Estimated by a model fitted to DFT

Calculations on Ge on Si's site next to Sc on Hf's site in HfSiO4 (I41/amd) with ML-estimated HSE06 yield a pairing energy (Ge_{Si}[0] + Sc_{Hf}[0] -> (Ge_{Si}–Sc_{Hf})[0], energy released on pairing) of 0.21 eV. Calculations on the complex formed by substitutional Mg on the Zr site and interstitial O in monoclinic ZrO2 (#14) with ML-estimated HSE06 yield a pairing energy (Mg_{Zr}[-2] + O_{i}[-2] -> (Mg_{Zr}–O_{i})[-4], energy released on pairing) of -0.42 eV. Calculations on Be on C's site next to interstitial H in 4H-SiC (P63mc) with ML-estimated HSE06 yield a pairing energy (neutral pair from neutral constituents, energy released on pairing) of 3.62 eV. Calculations on the complex formed by a Hf vacancy and an interstitial Be atom in hafnium oxide (HfO2) (#29) with ML-predicted HSE06 yield a pairing energy (V_{Hf}[-4] + Be_{i}[+2] -> (V_{Hf}–Be_{i})[-2], energy released on pairing) of 3.9 eV. Calculations on the complex formed by substitutional Mg on the Si site and substitutional Sc on the Si site in low quartz (SiO2) with ML-HSE06 yield a pairing energy (Mg_{Si}[-1] + Sc_{Si}[-1] -> (Mg_{Si}–Sc_{Si})[-2], energy released on pairing) of -0.18 eV. With ML-predicted HSE06, we obtain for the complex formed by substitutional Ti on the Zn site and an O vacancy in indium gallium zinc oxide (InGaZnO4) (#10) (ordered alloy) a pairing energy (neutral pair from neutral constituents, energy released on pairing) of -0.23 eV. With ML-HSE06, we obtain for the complex formed by substitutional As on the O site and substitutional Nb on the Sn site in tetragonal rutile SnO2 a pairing energy (neutral pair from neutral constituents, energy released on pairing) of 1.5 eV. With ML-predicted HSE06, we obtain for the complex formed by substitutional O on the N site and an interstitial Li atom in α-GaN a pairing energy (O_{N}[+1] + Li_{i}[+1] + 2 e⁻ -> (O_{N}–Li_{i})[0], energy released on pairing) of -0.33 eV. Calculations on F on O's site next to S on O's site in alpha-Al2O3 (R-3c) with estimated HSE06 yield a pairing energy (F_{O}[-1] + S_{O}[0] -> (F_{O}–S_{O})[-1], energy released on pairing) of 0.78 eV. With estimated HSE06, we obtain for the complex formed by substitutional N on the O site and an interstitial Co atom in wurtzite BeO a pairing energy (N_{O}[-1] + Co_{i}[+2] -> (N_{O}–Co_{i})[+1], energy released on pairing) of 2.73 eV. Calculations on interstitial Co next to interstitial Cu in beta-Ga2O3 (C2/m) with ML-estimated HSE06 yield a pairing energy (Co_{i}[+1] + Cu_{i}[-1] -> (Co_{i}–Cu_{i})[0], energy released on pairing) of 0.86 eV. With surrogate HSE06, we obtain for the complex formed by substitutional B on the Ti site and substitutional Mg on the Ti site in rutile (TiO2) a pairing energy (neutral pair from neutral constituents, energy released on pairing) of 0.9 eV. Calculations on Mn on Al's site next to Zn on Al's site in wurtzite AlN (P63mc) with surrogate HSE06 yield a pairing energy (Mn_{Al}[+1] + Zn_{Al}[-1] -> (Mn_{Al}–Zn_{Al})[0], energy released on pairing) of 0.71 eV. Calculations on the complex formed by substitutional Ca on the Ga site and substitutional Cd on the Ga site in zinc-blende GaAs (#216) with surrogate HSE06 yield a pairing energy (Ca_{Ga}[-1] + Cd_{Ga}[-1] + h⁺ -> (Ca_{Ga}–Cd_{Ga})[-1], energy released on pairing) of -0.04 eV. With ML-HSE06, we obtain for the complex formed by substitutional C on the O site and substitutional F on the O site in alpha-SnO a pairing energy (C_{O}[0] + F_{O}[+1] -> (C_{O}–F_{O})[+1], energy released on pairing) of 0.11 eV. Calculations on the complex formed by substitutional S and an interstitial Ni atom in diamond (C) with estimated HSE06 yield a pairing energy (S_{C}[-1] + Ni_{i}[-1] -> (S_{C}–Ni_{i})[-2], energy released on pairing) of 2.51 eV. With surrogate HSE06, we obtain for the complex formed by substitutional Na on the B site and an interstitial O atom in hexagonal BN a pairing energy (Na_{B}[-2] + O_{i}[-2] -> (Na_{B}–O_{i})[-4], energy released on pairing) of -0.93 eV. With ML-HSE06, we obtain for the complex formed by substitutional O and an interstitial F atom in Ge-I a pairing energy (O_{Ge}[0] + F_{i}[-1] -> (O_{Ge}–F_{i})[-1], energy released on pairing) of 1.1 eV. Calculations on the complex formed by substitutional S on the O site and an interstitial N atom in rutile GeO2 (#136) with estimated HSE06 yield a pairing energy (S_{O}[0] + N_{i}[0] -> (S_{O}–N_{i})[0], energy released on pairing) of 0 eV. With ML-estimated HSE06, we obtain for the complex formed by an O vacancy and an interstitial Li atom in B4 ZnO a pairing energy (V_{O}[0] + Li_{i}[+1] -> (V_{O}–Li_{i})[+1], energy released on pairing) of 0.1 eV. With surrogate HSE06, we obtain for the complex formed by substitutional C on the P site and substitutional Cl on the P site in zinc-blende InP (#216) a pairing energy (neutral pair from neutral constituents, energy released on pairing) of 1.55 eV. Calculations on Hf on In's site next to W on In's site in bixbyite In2O3 (Ia-3) with ML-estimated HSE06 yield a pairing energy (EF at the CBM, energy released on pairing) of -0.53 eV. With ML-estimated HSE06, we obtain for N on S's site next to interstitial O in 2H-MoS2 (P63/mmc) a pairing energy (neutral pair from neutral constituents, energy released on pairing) of 0.55 eV. Calculations on the complex formed by substitutional Sn on the Si site and substitutional Ti on the Si site in β-Si3N4 with ML-predicted HSE06 yield a pairing energy (Sn_{Si}[-2] + Ti_{Si}[-1] -> (Sn_{Si}–Ti_{Si})[-3], energy released on pairing) of -0.58 eV.